Estimates, from a fitted model

# ML-estimated heat of formation [eV atom⁻¹]; ML-estimated atomic volume Ω [Å³]; ML-estimated hardness [GPa]; ML-estimated polycrystalline Young's modulus [GPa]; ML-estimated coefficient of thermal conductivity [W/(m K)]
Si<sub>3</sub>Os [P4<sub>2</sub>/mnm] | -0.24, 13.94, 11.6, 270, 16.4
K2TeWO6 | -2.0, 16.09, 3.02, 53, 1.19
K2H2C4SN2O2 | -0.59, 14.66, 1.46, 18, 1.65
OsC [Fm-3m] | 0.16, 10.04, 20.6, 480, 77
NbTl3Cd2Cl12 | -1.3, 28.0, 0.67, 22, 0.482
MgK<sub>2</sub>SO<sub>5</sub> | -2.3, 13.96, 2.84, 69, 1.78
CeGePt<sub>4</sub> | -0.8, 18.03, 5.2, 170, 10.3
Cd<sub>2</sub>N<sub>6</sub> | 0.53, 14.73, 1.80, 42, 2.96
MnSi<sub>2</sub> | -0.28, 12.21, 12.1, 290, 10.3
Ni<sub>0.92</sub>Sc<sub>0.08</sub>Ge | -0.37, 13.59, 6.3, 180, 15.4
ErNi2O | -1.5, 13.05, 6.7, 170, 17.8
AsBr6K2 | -1.1, 31.7, 0.81, 18, 0.56
Bi<sub>8</sub>Cl<sub>2</sub>O<sub>11</sub> | -1.3, 18.46, 1.99, 56, 1.17
TbGaO<sub>3</sub> | -3.1, 11.34, 12.0, 240, 5.7
Er<sub>2</sub>Hf<sub>2</sub>TaPt | -0.51, 22.8, 4.03, 100, 4.52
LaPd<sub>2</sub> | -0.8, 19.66, 3.56, 100, 22.3
NdMnBiSb | -0.72, 26.7, 1.80, 74, 7.4
KHCl2 | -1.5, 23.6, 0.262, 20, 1.74
Hg<sub>2</sub>Rh<sub>3</sub>Ag<sub>3</sub>F<sub>14</sub> | -1.5, 14.27, 2.04, 43, 0.81
MgGe<sub>2</sub> | -0.12, 21.4, 3.13, 67, 10.7
Gd<sub>2</sub>Si<sub>2</sub>Se<sub>7</sub> | -1.3, 25.6, 2.35, 50, 1.02
Rh<sub>2</sub>MnIn | -0.50, 15.24, 4.21, 170, 28.2
Y3Ir5 | -0.68, 18.17, 7.9, 200, 7.4
S<sub>2</sub>Ca | -1.6, 21.5, 3.57, 80, 3.46
Rb2F2O4 | -1.4, 18.34, 0.96, 22, 1.05
BaDy<sub>3</sub>Cl<sub>11</sub> | -2.7, 25.9, 1.13, 39, 0.63
Sr<sub>4</sub>P<sub>3</sub> | -1.3, 28.4, 2.63, 62, 1.60
Fe4Ge2Sb2Te11 | -0.17, 26.7, 1.64, 45, 1.05
HVI<sub>2</sub>O<sub>8</sub> | -0.9, 13.38, 2.82, 48, 1.13
PtH2 | 0.07, 7.98, 3.51, 100, 33.1
Ni16.42Si1.6Sn2.4 | -0.25, 11.81, 4.55, 190, 27.7
Br2ILi | -0.9, 30.5, 0.59, 14, 0.81